Machine-learning estimates, not calculations

Task: estimate the ML-estimated DFT-HSE06 result for a substitutional Nb impurity at the Hf site paired with Ni at an interstitial site (Nb_Hf–Ni_i) in monoclinic HfO2.
Answer: binding energy (positive if they attract) (Nb_Hf(-1) + Ni_i(-1) → Nb_Hf–Ni_i(-2)) 0.34 eV